Properties predicted by machine learning (not simulated directly):

With ML-r2SCAN+rVV10 with HSE06 band edges, we obtain for the Pd(111)/InSb(110) contact (remark: this method failed a lab check) an electron injection barrier of -0.23 eV. Calculations on the Sc2C(0001)/Ga7Te10(01-12) contact with ML-r2SCAN+rVV10 with HSE06 band edges (remark: this method failed a lab check) yield an electron injection barrier of 0.67 eV. Calculations on the LaRh2(110)/BaWO4(001) contact with ML-r2SCAN+rVV10 with HSE06 band edges (remark: this method failed a lab check) yield an electron injection barrier of 1.44 eV. With ML-r2SCAN+rVV10 with HSE06 band edges, we obtain for the SrTl(110)/AlGaAs2(100) [zincblende (110)] contact (remark: this method failed a lab check) an electron injection barrier of 0.98 eV. With ML-r2SCAN+rVV10 with HSE06 band edges, we obtain for Fm-3m LaS(100) on P63mc BeO(10-10) (remark: this method failed a lab check) an electron injection barrier of 3.56 eV. Calculations on the Ti2C(100)/ZnGeO3(0001) contact with ML-r2SCAN+rVV10 with HSE06 band edges (remark: this method failed a lab check) yield an electron injection barrier of 0.19 eV. With ML-r2SCAN+rVV10 with HSE06 band edges, we obtain for R-3m B13C2(01-12) on Pmc21 AlGaN2(100) [wurtzite (11-20)] (remark: this method failed a lab check) an electron injection barrier of 1.83 eV. With ML-r2SCAN+rVV10 with HSE06 band edges, we obtain for the TiTe2(0001)/AgLaOS(001) contact (remark: this method failed a lab check) an electron injection barrier of 2.19 eV. Calculations on P63/mmc NiSb(10-10) on Pa-3 MgSe2(100) with ML-r2SCAN+rVV10 with HSE06 band edges (remark: this method failed a lab check) yield an electron injection barrier of 1.52 eV. With ML-r2SCAN+rVV10 with HSE06 band edges, we obtain for the NiAl(111)/ZnCN2(110) contact (remark: this method failed a lab check) an electron injection barrier of 2.42 eV. With ML-r2SCAN+rVV10 with HSE06 band edges, we obtain for the PtSi(011)/SrZn2As2(0001) contact (remark: this method failed a lab check) an electron injection barrier of 0.68 eV. With ML-r2SCAN+rVV10 with HSE06 band edges, we obtain for the Co2FeAl(110)/trigonal SiO2(01-11) contact (remark: this method failed a lab check) an electron injection barrier of 3.47 eV.